Approximate values from a learned model for real and hypothetical materials (not calculations).

formula  theory  remark  electron injection barrier [eV]
NbCr2 on GaAs(001)  ML-r2SCAN with HSE06 band edges  this method failed a lab check  0.61
InGaP₂ (001) covered by PdGe  ML-r2SCAN with HSE06 band edges  this method failed a lab check  0.96
ZnTe (001) covered by NbRh₃  ML-r2SCAN with HSE06 band edges  this method failed a lab check  1.44
β-Ga₂O₃ (001) covered by ZrMo₂  ML-r2SCAN with HSE06 band edges  this method failed a lab check  0.08
H-terminated diamond (100) covered by Ni  ML-r2SCAN with HSE06 band edges  this method failed a lab check  4.85
Si (110) covered by NbO, with Au segregated at the interface  ML-r2SCAN with HSE06 band edges  this method failed a lab check  0.47
H-terminated diamond (110) covered by NbB₂  ML-r2SCAN with HSE06 band edges  this method failed a lab check  4.91
AlN (101̄0) covered by Mo₃Ge  ML-r2SCAN with HSE06 band edges  this method failed a lab check  2.61
V3Si on H-terminated diamond(110)  ML-r2SCAN with HSE06 band edges  this method failed a lab check  4.91
ZnO (0001̄) covered by VPd₃  ML-r2SCAN with HSE06 band edges  this method failed a lab check  0.30
GaN (101̄0) covered by Y₅Si₃  ML-r2SCAN with HSE06 band edges  this method failed a lab check  0.85
SiGe (100) covered by HfRh₃  ML-r2SCAN with HSE06 band edges  this method failed a lab check  0.72
Ge (110) covered by Hf₂Ga₃  ML-r2SCAN with HSE06 band edges  this method failed a lab check  0.49
AlGaN₂ (0001) covered by TiSb  ML-r2SCAN with HSE06 band edges  this method failed a lab check  0.94
ErPt2 on 6H-SiC(0001)  ML-r2SCAN with HSE06 band edges  this method failed a lab check; 4f levels left out  1.42
SiGe (100) covered by RhPb  ML-r2SCAN with HSE06 band edges  this method failed a lab check  0.77
AlGaN₂ (0001) covered by Ti₂Pd₃  ML-r2SCAN with HSE06 band edges  this method failed a lab check  1.29
CdZnTe₂ (110) covered by RuSb  ML-r2SCAN with HSE06 band edges  this method failed a lab check  0.80
c-BN (110) covered by ScZn₁₂  ML-r2SCAN with HSE06 band edges  this method failed a lab check  2.49
GaAs (100) covered by MgIn  ML-r2SCAN with HSE06 band edges  this method failed a lab check  0.49
AlGaN₂ (101̄0) covered by Ta₂Ni  ML-r2SCAN with HSE06 band edges  this method failed a lab check  1.54
4H-SiC (0001̄) covered by AuGa  ML-r2SCAN with HSE06 band edges  this method failed a lab check  2.27
Ge (100) covered by Nb₃In  ML-r2SCAN with HSE06 band edges  this method failed a lab check  0.50
GaAs (100) covered by PdCu₃  ML-r2SCAN with HSE06 band edges  this method failed a lab check  0.69
O-terminated diamond (110) covered by AgZn  ML-r2SCAN with HSE06 band edges  this method failed a lab check  3.48
GaN (0001) covered by YC₂  ML-r2SCAN with HSE06 band edges  this method failed a lab check  0.54
Si (111) covered by FePt  ML-r2SCAN with HSE06 band edges  this method failed a lab check  0.64
YB2 on O-terminated diamond(001)  ML-r2SCAN with HSE06 band edges  this method failed a lab check  3.65
Si (111) covered by Hf₂Ni  ML-r2SCAN with HSE06 band edges  this method failed a lab check  0.38
Si (110) covered by Er₅Si₃  ML-r2SCAN with HSE06 band edges  this method failed a lab check; 4f levels left out  0.36
Si (100) covered by Zr₂Ga  ML-r2SCAN with HSE06 band edges  this method failed a lab check  0.24
ZrW2 on AlGaSb2(110)  ML-r2SCAN with HSE06 band edges  this method failed a lab check  0.34